Wherever a method is named below, the value is a machine-learned estimate of what it would give, not a calculation or measurement. Some random noise has been added.

If surrogate HSE06 is used for the defect in Si made by adding an interstitial hydrogen atom to the Ge3V cluster, the resulting incremental binding energy (separate cluster and interstitial minus the combined complex, all neutral) is about 2.6 eV.
If surrogate r2SCAN is used for the Ru_i defect at an interface site in the Ni3Si (Cu3Au type)/SiGe(001) stack (remark: an idealized interface), the resulting interface segregation energy (referenced to the dopant inside the semiconductor, negative if the best interface site attracts it) is -2.55 eV.
This section concerns the antimony-bismuth pair (Sb_{Zn}–Bi_{S}) in zincblende SZn, whose pairing energy for neutral pair from neutral constituents (positive if bound) in surrogate HSE06 is 3.6 eV.
Note on a N–Ga defect pair (N_Ge–Ga_Si) in zincblende SiGe (long-range-ordered alloy): pairing energy for neutral defects (isolated defects minus complex) with surrogate HSE06 is 2.0 eV.
Estimated neutral-state binding energy for the first-neighbour pair formed by one copper atom adsorbed on the sheet and an adsorbed gold atom in ML MoTe2 (surrogate HSE06): 1.0 eV.
For the Sc_i–Mg_B center in zinc-blende boron monoarsenide, the surrogate HSE06 pair binding energy (neutral pair from neutral constituents, positive if bound) is about 2.8 eV.
In this work, the pairing energy (neutral defects, positive = bound) for a pair made of a N-for-O substitution and Al in an interstitial position (N(O)–Al(i)) in ferroelectric orthorhombic hafnium oxide at the surrogate HSE06 level is 4.2 eV.
With surrogate r2SCAN, the dopant segregation energy (positive if the dopant prefers the semiconductor interior to every interface site) for interstitial boron at an interface site in the EuSi2 (ThSi2 type)/Si(110) stack (remark: an idealized interface) is about -4.1 eV.
For an interstitial silver atom at the buried interface of NbO (relaxed from COD 1010410)-covered Si(111) (remark: an idealized interface), the surrogate r2SCAN interface segregation energy is about -1.2 eV.
Our surrogate HSE06 estimate of the pair binding energy for neutral defects (positive if bound) for the S_Ge–Cu_Si complex in zinc-blende Si0.5Ge0.5 (ordered alloy) is 2.4 eV.
Next is a Sb–Pd defect pair (Sb_Mg–Pd_i) in B1 MgO, where surrogate HSE06 puts the binding energy (positive if they attract) (between neutral defects) at about 1.91 eV.
